Learned estimates of DFT results for materials that may not exist (not simulated directly).

Compound, Space group, Case, Theory, Remark, Result
KRbSe3, P21, (001) surface, ML-r2SCAN meta-GGA, -, surface energy 0.2 J/m2
monolayer PtSe2/V(110), -, -, ML-r2SCAN+rVV10, -, unrelaxed work of separation 3.6 J/m²
amorphous In59Ga38Zn3 oxide, -, -, ML-r2SCAN meta-GGA, a learned potential made the glass, static dielectric constant 14
(110)-oriented Li4MgO6W surface, C2/c, -, ML-r2SCAN+rVV10, -, ionization energy 5.7 eV